Estimates for ideal, clean interfaces

R-3m NaLuS2(10-14) with a Fm-3m TaN(100) overlayer
functional: ML-predicted r2SCAN+rVV10
remark: this method failed a lab check: work of separation
ideal work of separation (W_sep): 0.9 J/m2